Approximate values from a learned model for possibly hypothetical materials

1. a-In₂O₃-TiO₂ (34.2 mol% In₂O₃, balance TiO₂): ML-r2SCAN with HSE06's shift (remark: a learned potential made the glass; this method failed a lab check) estimated Tauc gap 3.84 eV
2. Zr (zirconium) in #191, dilute-limit Mo incorporation: ML-r²SCAN heat of solution from its element 1.12 eV
3. As₄Nb₂O₁₅ in #4: ML-r²SCAN static permittivity 10.0
4. Al₄P₆S₁₈ in #5, bromine at the sulfur position: ML-HSE (remark: further charges may be stable) transition level above valence band (0/-1) 2.05 eV
5. fluorite-structured PbF₂ (110)–Li (110) interface: ML-r2SCAN+rVV10 (remark: this method failed a lab check) work of separation 1.68 J/m²
6. P21/c Bi2O3(11-1) on P41212 TeO2(110): ML-r2SCAN+rVV10 (remark: this method failed a lab check) work of separation 0.65 J/m²
7. AgAl₄Ga₄Rh₂Ru in #11: ML-r²SCAN estimated band gap 0.00 eV
8. intermetallic CaY₂Ag₆ in #191, neutral vacancy on the yttrium sublattice, Y-rich regime: ML-r²SCAN defect formation energy 2.31 eV
9. monolayer WSSe (Se side down) on Rh(100): ML-r2SCAN+rVV10 unrelaxed work of separation 1.38 J/m²
10. cubic YSb (100)/hexagonal PrBr₃ (101̄0) stack: ML-r2SCAN+rVV10 with HSE06 band edges (remark: this method failed a lab check; 4f levels left out) electron barrier 0.77 eV
11. Ti₅N₂ (titanium nitride) in #15, (100) surface plane: ML-r2SCAN+rVV10 work function 3.65 eV
12. stack with Ag oxide between amorphous SiO₂ and amorphous HfO₂ at a coverage of 10.9×10¹⁴ cations/cm²: ML-r²SCAN (remark: a learned potential made the glass; this method failed a lab check; the HfO2 is largely crystalline) threshold shift -0.945 V